Predictions of a model fitted to DFT for materials that may not exist:

ML-r2SCAN+rVV10 run on SnO2(110)/In2O3(100) interface (remark: this method failed a lab check) finished: work of interfacial separation = 1.7 J/m^2
ML-r2SCAN+rVV10 run on BaSnO3(100)/V2O5(001) interface (remark: this method failed a lab check) finished: work of interfacial separation = 0.6 J/m^2
ML-r2SCAN+rVV10 run on SrIn2O4(001)/Sb2Te3(0001) interface (remark: this method failed a lab check) finished: work of interfacial separation = 0.4 J/m^2
ML-r2SCAN+rVV10 run on Cs2PtC2(10-10)/bcc W(110) interface (remark: this method failed a lab check) finished: work of interfacial separation = 0.6 J/m^2
ML-r2SCAN+rVV10 run on Ti3AlC2(0001)/BaSnO3(100) interface (remark: this method failed a lab check) finished: work of interfacial separation = 4.3 J/m^2
ML-r2SCAN+rVV10 run on AlInN2(110) [wurtzite (10-10)]/CaF2(110) interface (remark: this method failed a lab check) finished: work of interfacial separation = 1.3 J/m^2
ML-r2SCAN+rVV10 run on rhombohedral Al2O3(0001)/MoSe2(0001) interface, fit 2 (remark: this method failed a lab check) finished: work of interfacial separation = 0.4 J/m^2
ML-r2SCAN+rVV10 run on Im-3m Li(110) on P3121 Te(10-10), fit 2 (remark: this method failed a lab check) finished: work of interfacial separation = 2.0 J/m^2
ML-r2SCAN+rVV10 run on NbO(110)/Pt2Ge(10-10) interface (remark: this method failed a lab check) finished: work of interfacial separation = 3.0 J/m^2
ML-r2SCAN+rVV10 run on Fm-3m BaS(100) on Pnma YAsTe(001) (remark: this method failed a lab check) finished: work of interfacial separation = 0.7 J/m^2
ML-r2SCAN+rVV10 run on MgAu(100)/IrSi(010) interface (remark: this method failed a lab check) finished: work of interfacial separation = 2.7 J/m^2
ML-r2SCAN+rVV10 run on InGaAs2(100) [zincblende (110)]/TeO2(110) interface (remark: this method failed a lab check) finished: work of interfacial separation = 0.6 J/m^2
ML-r2SCAN+rVV10 run on SrMg2Bi2(0001)/TaB2(10-11) interface (remark: this method failed a lab check) finished: work of interfacial separation = 1.2 J/m^2
ML-r2SCAN+rVV10 run on BeO(10-10)/CuGaSe2(101) interface (remark: this method failed a lab check) finished: work of interfacial separation = 0.4 J/m^2
ML-r2SCAN+rVV10 run on PrH2(111)/V3Ge(110) interface (remark: this method failed a lab check) finished: work of interfacial separation = 2.4 J/m^2
ML-r2SCAN+rVV10 run on rhombohedral Al2O3(01-12)/FeSi(100) interface (remark: this method failed a lab check) finished: work of interfacial separation = 1.7 J/m^2